Compound  Space group  Theory  Result
C14H20N2O3  C2  ML-HSE06 hybrid DFT  optical dielectric constant 2.56
Zn2In2S5  P63/mmc  ML-r2SCAN meta-GGA  optical dielectric constant 6.66
Tb3RhO6  P-3  ML-r2SCAN meta-GGA  electronic contribution to the dielectric constant from r2SCAN 4.85
SrCu3Mn4O12  Im-3  ML-PBEsol+U  optical dielectric constant 12.9
Ca4MgBe4InP7  C2  ML-HSE06 hybrid DFT  optical dielectric constant 8.3
BaSrCd2Si2Se8  Ama2  ML-HSE06 hybrid DFT  optical dielectric constant 5.47
phosphorus pentoxide  P1  ML-r2SCAN meta-GGA  optical dielectric constant 2.54
Rb2KNpSe4  P2/m  ML-HSE06 hybrid DFT  optical dielectric constant 5.07